Estimated by a model fitted to DFT

- Os(0001) coating on ZrO2(−111) (baddeleyite type): ML-predicted r2SCAN+rVV10 (remark: this method failed a lab check: a work of adhesion's change between two substrates) work of separation (WoS) 1.56 J m⁻²
- tetragonal Nb3Si2(111) grown on CsCl-type YbIn(100): ML-predicted r2SCAN+rVV10 work of interfacial separation 2.72 J m⁻²
- loellingite FeAs2(001) grown on rhombohedral B6P(01-12): ML-predicted r2SCAN+rVV10 work of interfacial separation 3.34 J m⁻²
- cubic ScS(100) grown on β-Mo2N(001): ML-predicted r2SCAN+rVV10 work of interfacial separation 1.89 J m⁻²
- cubic TiN(100) grown on tetragonal TaAs(001): ML-predicted r2SCAN+rVV10 work of interfacial separation 2.88 J m⁻²
- bcc W(110) grown on rhombohedral KErS2(10-14): ML-predicted r2SCAN+rVV10 (remark: this method failed a lab check: work of separation) work of interfacial separation 1.38 J m⁻²
- cubic FeRh(111) grown on monoclinic Co2Al9(101): ML-predicted r2SCAN+rVV10 work of interfacial separation 3.8 J m⁻²
- B2 ErMg(110) grown on trigonal Ta2C(0001): ML-predicted r2SCAN+rVV10 work of interfacial separation 3.27 J m⁻²
- fcc Au(111) grown on cubic CuCl(110): ML-predicted r2SCAN+rVV10 (remark: this method failed a lab check: work of separation) work of interfacial separation 0.91 J m⁻²
- pyrite-type PdAs2(110) grown on tetragonal BaNb7O9(001): ML-predicted r2SCAN+rVV10 work of interfacial separation 0.92 J m⁻²
- Rh(111) coating on Mn5Si3-type Ti5Si3(10−10): ML-predicted r2SCAN+rVV10 (remark: this method has passed no lab check, and failed one on pairs that react) work of separation (WoS) 5.73 J m⁻²
- α-SrBr2(100) grown on monoclinic SrGeO3(11-1): ML-predicted r2SCAN+rVV10 work of interfacial separation 1.04 J m⁻²